Rough figures, taken from calculations and perturbed at random

[approximate HSE06] hafnium dioxide (Pca21), Ti(Hf)-Zr(Hf) complex: pairing energy for n-type limit, E_F = E_c (isolated defects minus complex) = -0.5 eV
[approximate HSE06] corundum (aluminium oxide), C(O)-Y(Al) complex: pairing energy for C(O)⁰ + Y(Al)⁰ ⇌ (C(O)-Y(Al))⁰ (isolated defects minus complex) = 0.17 eV
[approximate r²SCAN] trisilicon tetranitride (P63/m), interstitial Ge diffusion, β-phase, +2 charge state: migration barrier along [0 0 1] = 0.03 eV
[approximate HSE06] monoclinic ZrO2 (P21/c), Ca on Zr's site next to N on O's site (remark: the host may rearrange around Ca_Zr–N_O(0); Ca_Zr–N_O(-1) has rearranged away from the named sites; the host may rearrange around Ca_Zr–N_O(-1)): (0/-) level relative to the valence band maximum = 2.13 eV
[approximate r²SCAN] GaN (P63mc), K migration by the interstitial mechanism, wurtzite, charge +1: migration barrier within the (0 0 1) plane = 0.8 eV
[approximate HSE06] rutile germanium oxide (P42/mnm), Al(Ge)-N(O) complex: pairing energy for Al(Ge)⁻ + N(O)⁰ ⇌ (Al(Ge)-N(O))⁻ (isolated defects minus complex) = -0.8 eV
[approximate r²SCAN] gallium(III) arsenide (F-43m), vacancy-assisted diffusion of substitutional S on As sites, zinc-blende, +2 charge state (remark: The guest and the vacancy have formal charges of one sign, so they may repel, and be kept together only by the definition): 3D migration barrier = 2.26 eV
[approximate HSE06] carborundum (P63mc), interstitial Mo diffusion, 4H, neutral (remark: The lowest form's or the saddle's largest moves, in the smaller cell and then in HSE06, add up to over 0.8 Å, so HSE06's value is less sure; If the spin changes on the way, to 2 unpaired electrons, the barrier in r2SCAN could be as low as 3.34 eV): migration barrier within the (0 0 1) plane = 3.6 eV
[approximate HSE06] monoclinic gallia, Cl(O)-Cl(O) complex: pairing energy for Cl(O)⁺ + Cl(O)⁺ ⇌ (Cl(O)-Cl(O))²⁺ (isolated defects minus complex) = -0.29 eV
[approximate HSE06] α-quartz silicon dioxide, Mg(Si)-Sn(Si) complex (remark: the host may rearrange around Mg_Si–Sn_Si(+2); the host may rearrange around Mg_Si–Sn_Si(0)): (2+/0) level relative to the valence band maximum = 0.85 eV
[approximate HSE06] yttrium oxide fluoride (R-3m), interstitial H diffusion, rhombohedral, +1 charge state: migration barrier within the (0 0 1) plane = 0.59 eV
[approximate HSE06] hafnium zirconate (Pc), Si(Hf)-Ta(Hf) complex, modeled as an ordered alloy: pairing energy for Fermi level at the host's own trapped hole's level (isolated defects minus complex) = -0.25 eV